Compound & Symmetry & System & Functional & Remark & Result \\
\hline
Li2S & P-3m1 & - & ML-rev-vdW-DF2 & - & formation energy per atom -1.3 eV per atom \\
Ta13AlN14 & R-3 & (11-20) surface & ML-r²SCAN & - & surface formation energy 2.1 J m⁻² \\
Ga₃₃CuAg₂S₉ & Immm & - & ML-r²SCAN & - & formation energy per atom -0.2 eV per atom \\
Sr₂NdSO₆(1 0 2) slab & P1̄ & from the bulk band edges & ML-HSE06 & 4f levels left out & valence band maximum below the vacuum level 4.9 eV \\
ScTiNiSi₂ & C2/m & - & ML-r²SCAN & - & estimated band gap 0.0 eV \\
Sc₂Ni₂Co & P4/mbm & interchange of one Ni atom and one Co atom, charge: 0 & ML-r²SCAN & - & ΔE for site exchange of a nearby atom pair 0.1 eV \\
NaSrCdAlS₄ & Pc & chlorine incorporated on the sulfur sublattice & ML-HSE06 & further charges may be stable & (0/+) charge transition level above the VBM 3.3 eV \\
CaTi₄Sn₃O₁₅ & P1 & - & ML-r²SCAN & - & electron band mass 2.3 m0 \\
Sr₂Zn₂O₂SeS & P3m1 & aluminum incorporated on the zinc sublattice, in the growth limit that most favours this defect & ML-r2SCAN with HSE06 band edges & further charges may be stable & defect formation energy at mid-gap 2.2 eV \\
Sr₆ZnFe₂SO₁₄ & C2 & - & ML-r2SCAN+U & - & K_0 107 GPa \\
BaAg₂AlS₄ & I222 & - & ML-r²SCAN & - & plasma frequency ω_p 1.9 eV \\
La₂AgAlTe₅ & Cmc2₁ & - & ML-r2SCAN+rVV10 & - & m_h* 0.7 m0 \\